Machine-learning estimates, not calculations

## P-3m1 Ta2C(0001) on Pm-3m LaMg(111)
ML-estimated r2SCAN+rVV10 results
work of separation: 2.6 J m-2

## P63/mmc NiSb(10-10) on R-3m NaLuS2(10-14)
ML-estimated r2SCAN+rVV10 results
remark: this method failed a lab check: work of separation
work of separation: 0.4 J m-2

## Rh(111)/B-terminated TaB2(0001)
ML-estimated r2SCAN+rVV10 results
remark: this method has passed no lab check, and failed one on pairs that react
work of separation: 4.6 J m-2

## Ru2Si(100) [Pnma] deposited on Ir(110) [Fm-3m]
ML-estimated r2SCAN+rVV10 results
work of separation: 5.9 J m-2

## Fm-3m Yb(110) on P-62m TaN(11-20)
ML-estimated r2SCAN+rVV10 results
work of separation: 2.3 J m-2

## Pd2B(101) [Pnnm] deposited on MoN(11-20) [P63mc]
ML-estimated r2SCAN+rVV10 results
work of separation: 3.3 J m-2

## InTe(110) [Fm-3m] deposited on Mo2C(101) [Pbcn]
ML-estimated r2SCAN+rVV10 results
work of separation: 2.2 J m-2

## InAs(110) [F-43m] deposited on SrSiO3(11-1) [C2/c]
ML-estimated r2SCAN+rVV10 results
work of separation: 0.6 J m-2

## Pm-3m LaCd(100) on P6/mmm VB2(10-11)
ML-estimated r2SCAN+rVV10 results
work of separation: 2.9 J m-2

## Cu(100) [Fm-3m] deposited on Y2C(10-14) [R-3m]
ML-estimated r2SCAN+rVV10 results
work of separation: 2.3 J m-2

## MoSe2(0001) [P63/mmc] deposited on Ba3V2O8(0001) [R-3m]
ML-estimated r2SCAN+rVV10 results
work of separation: 0.3 J m-2

## I41/amd YSi2(101) on Im-3m W(111)
ML-estimated r2SCAN+rVV10 results
work of separation: 4.2 J m-2

## Pb2ZrTiO6(100) [I4mm] [perovskite (110)] deposited on Cu3TaSe4(110) [P-43m]
ML-estimated r2SCAN+rVV10 results
work of separation: 1.1 J m-2

## Fm-3m LiBr(110) on F-43m ScAuSn(110)
ML-estimated r2SCAN+rVV10 results
work of separation: 0.6 J m-2

## Ni3S2(10-11) [R32] deposited on RuB2(110) [Pmmn]
ML-estimated r2SCAN+rVV10 results
work of separation: 2.1 J m-2

## I4/mmm Y2BiO2(101) on R-3m YOF(01-12)
ML-estimated r2SCAN+rVV10 results
remark: this method failed a lab check: work of separation
work of separation: 1.2 J m-2

## NbRuSb(110) [F-43m] deposited on SrBiO3(10-1) [P21/c]
ML-estimated r2SCAN+rVV10 results
work of separation: 3.5 J m-2

## Ho(0001) [P63/mmc] deposited on NiSi2(110) [Fm-3m]
ML-estimated r2SCAN+rVV10 results
work of separation: 3.5 J m-2

## TiGe2(010) [Fddd] deposited on PrB6(111) [Pm-3m]
ML-estimated r2SCAN+rVV10 results
work of separation: 1.6 J m-2

## Si(100) [Fd-3m] deposited on NaYS2(10-14) [R-3m]
ML-estimated r2SCAN+rVV10 results
work of separation: 1.1 J m-2

## ThGe(100) [Fm-3m] deposited on Fe3O4(100) [Fd-3m]
ML-estimated r2SCAN+rVV10 results
work of separation: 2.2 J m-2

## Sb2Te2Se(0001) [R-3m] deposited on SbI3(01-12) [R-3]
ML-estimated r2SCAN+rVV10 results
work of separation: 0.2 J m-2

## Na(110)/La2SiO5(100)
ML-estimated r2SCAN+rVV10 results
remark: this method failed a lab check: a work of adhesion's change between two substrates
work of separation: 0.7 J m-2

## Nb2Se3(10-1) [P21/m] deposited on Ti3InN(110) [Pm-3m]
ML-estimated r2SCAN+rVV10 results
work of separation: 2.4 J m-2